Crystal  Space group  Method  Remark  Result
crystalline Hf$_{3}$Al on an amorphous alumina substrate, with 2 O/nm² at the interface  -  ML-DFT (r2SCAN)  a learned potential made the glass; this method failed a lab check  metal gate effective work function 3.64 eV
LaInO3/YLuO3 on CaZr0.5Ge0.5O3(001)  -  an ML model of a dielectric-dependent hybrid+SOC  this method failed a lab check  valence band discontinuity ΔE$_{v}$ (positive if higher in LaInO$_{3}$) -0.22 eV
hafnium silicate (110) (I4$_{1}$/amd)/cesium zirconium chloride (110) (Fm$\bar{3}$m) heterostructure, lattice match 2  -  ML-r2SCAN+rVV10 with HSE06 band edges  -  valence band discontinuity ΔE$_{v}$ (positive if higher in HfSiO$_{4}$) -0.77 eV
amorphous LaPO4 on monolayer WS2  -  ML-r2SCAN with hybrid band edges  a learned potential made the glass; this method failed a lab check  conduction band discontinuity (barrier for electrons) 3.24 eV
Ge2Ru2Se4NO3  R3  ML-r2SCAN+rVV10  -  formation enthalpy -0.63 eV per atom
Hf2RhGa  Fm-3m  ML-DFT (r2SCAN)  -  ρ(300 K) 73 micro-ohm cm
amorphous silicon titanium lanthanum oxynitride (Si$_{0.62}$Ti$_{0.2}$La$_{0.18}$O$_{1.228}$N$_{0.454}$)  -  ML-DFT (r2SCAN)  a learned potential made the glass  predicted E$_{gap}$ (incl. tail states) 2.28 eV
tantalum pentoxide (100) (C2/c)/CuBS$_{2}$ (101) (I$\bar{4}$2d) junction  -  ML-r2SCAN+rVV10  this method failed a lab check  work of separation W$_{sep}$ 0.73 J m-2